| Crystal | Symmetry | Method | Result |
|---|---|---|---|
| KInS2 | R-3m | ML-HSE06 | electronic permittivity 4.9 |
| In₃SbSe₆ | R3 | ML-r2SCAN | electronic permittivity by r2SCAN 12 |
| CsO₈S₂Tl | P1 | ML-HSE06 | electronic permittivity 2.7 |
| DyNbS₃Se₃Tl₄ | R3m | ML-r2SCAN and r2SCAN+rVV10 | electronic permittivity 7.4 |
| Br₃CoFr | P6₃/mmc | ML-HSE06 | electronic permittivity 3.4 |
| Ba₂GeS₂Se₂ | Ama2 | ML-HSE06 | electronic permittivity 4.8 |
| Cl₆CsFrPu | P2₁/m | ML-r2SCAN+rVV10 and HSE06 | electronic permittivity 2.8 |
| HoAl2Fe3Rh6O18 | P-1 | ML-HSE06 | electronic permittivity 6.1 |